Ta2InS4 (Pmm2), Ta–In antisite pair, charge: 0 | ML-DFT (r2SCAN) | formation energy of a pair of neighbouring anti-site defects: 4.2 eV
ZnCN2 (I-42d), Na interstitial defect (Na(i)) | an ML model of the study of a defect (r2SCAN, against HSE06's band edges) (remark: further charges may be stable) | formation energy of the defect with the Fermi level at mid-gap, under growth conditions that favour it: 0.9 eV
Ti3In4N8 (P4132) | ML-hybrid DFT (HSE06) | enthalpy of formation: -0.5 eV per atom
BeGeAsP (Cc) | ML-DFT (r2SCAN) | high-frequency dielectric constant: 10